| Formula | Method | Remark | Gate electrode EWF [eV] |
|---|---|---|---|
| crystalline HfAlC2 on amorphous Al2O3 | ML-r2SCAN | a learned potential made the glass; this method failed a lab check | 3.64 |
| HfO2 with a Sr3Ir overlayer, interfacial oxygen 4.5 nm⁻² | ML-r2SCAN | a learned potential made the glass; this method failed a lab check | 3.35 |